Estimates from a network trained on simulations (not first-principles results).

According to ML-r²SCAN+rVV10 with HSE06 band edges, C$_\text{As}$ in trigonal SrMg$_2$As$_2$ (P$\bar{3}$m1, no. 164) (remark: further charges may be stable) has an acceptor ionization energy (0/-) of 0.46 eV.